Estimates, from a fitted model

For each compound: ML-estimated enthalpy of formation [eV per atom]; ML-estimated volume per atom [Å³]
Be3Mo | -0.23 9.74
ISeTl [I41/a] | -0.33 34.6
Ag2CaF7Gd | -3.10 14.39
CeZn13 | -0.20 16.05
CeLi | 0.03 29.3
GdCoSe0.5964S2.3856 | -1.36 19.06
ZrSe0.08S1.92 | -1.75 22.7
Li2RuF6 | -2.56 10.86
Br12Y2Zn3 | -1.61 31.8
NiSnV2 | -0.21 14.62
Hf3Au2 | -0.48 19.78
FeP0.532S0.798 | -0.59 13.15
Nb3O | -1.08 14.86
As0.62P0.38 [Cmce] | -0.02 21.3
Eu2Ge2O7 | -2.72 13.47
PRh8 [I4/mmm] | -0.21 13.64